{"formula": "amorphous SiO2/HfO2 with a mixed-oxide dipole layer (50% Sc, 50% Te)", "xc": "ML-r2SCAN", "remark": "a learned potential made the glass; this method failed a lab check; the HfO2 is largely crystalline", "ΔVT [V]": -0.478}
{"formula": "amorphous SiO2/HfO2 interface with 3.6×10¹⁴ manganese atoms per cm² added as an oxide layer", "xc": "ML-r2SCAN", "remark": "a learned potential made the glass; this method failed a lab check; the HfO2 is largely crystalline", "ΔVT [V]": -0.412}
{"formula": "amorphous SiO2/HfO2 with a mixed-oxide dipole layer (75% Pm, 25% Sr)", "xc": "ML-r2SCAN", "remark": "a learned potential made the glass; this method failed a lab check; the HfO2 is largely crystalline", "ΔVT [V]": -0.748}
{"formula": "amorphous SiO2/HfO2 with a mixed-oxide dipole layer (75% W, 25% Yb)", "xc": "ML-r2SCAN", "remark": "a learned potential made the glass; this method failed a lab check; the HfO2 is largely crystalline", "ΔVT [V]": -0.144}
{"formula": "amorphous SiO2/HfO2 with a mixed-oxide dipole layer (75% Ba, 25% Te)", "xc": "ML-r2SCAN", "remark": "a learned potential made the glass; this method failed a lab check; the HfO2 is largely crystalline", "ΔVT [V]": -1.191}
{"formula": "amorphous SiO2/HfO2 with a mixed-oxide dipole layer (50% Sn, 50% Yb)", "xc": "ML-r2SCAN", "remark": "a learned potential made the glass; this method failed a lab check; the HfO2 is largely crystalline", "ΔVT [V]": -0.111}
{"formula": "amorphous SiO2/HfO2 with an oxide layer of 50% Tc and 50% Tb", "xc": "ML-r2SCAN", "remark": "a learned potential made the glass; this method failed a lab check; the HfO2 is largely crystalline", "ΔVT [V]": -0.283}
{"formula": "amorphous SiO2/HfO2 with a mixed-oxide dipole layer (50% Sn, 50% Sc)", "xc": "ML-r2SCAN", "remark": "a learned potential made the glass; this method failed a lab check; the HfO2 is largely crystalline", "ΔVT [V]": -0.101}